1. amorphous Zr71C20H9 at 2.593 g/cm³: ML-r²SCAN+rVV10 (remark: a learned potential made the glass) formation energy -0.14 eV/atom
2. glassy Al0.47Hf0.43Nb0.06Ti0.04O1.795: ML-r²SCAN (remark: a learned potential made the glass) static dielectric constant 14.7
3. monolayer SnO supported on Cu(111): ML-r²SCAN+rVV10 unrelaxed work of separation 1.25 J/m²
4. PbSnO3–Sr0.5Ca0.5Zr0.75Ti0.25O3 heterointerface, pseudomorphic on NdScO3(001): an ML model of a dielectric-dependent hybrid + spin-orbit coupling (remark: this method failed a lab check) hole barrier from the first layer into the second 0.89 eV
5. La2Te4SeO [Amm2]: ML-r²SCAN+rVV10 bulk modulus 52 GPa
6. SrTe [F-43m], Te migration by the vacancy mechanism, charge: -2, path: the easiest: ML-HSE06 on a learned potential's paths migration barrier 0.72 eV
7. interface between Pt(111) and MnP-type PtSi(111): ML-r²SCAN+rVV10 (remark: this method failed a lab check) work of separation 3.59 J/m²
8. LiFeTe2 [No. 115]: ML-HSEsol predicted band gap 1.44 eV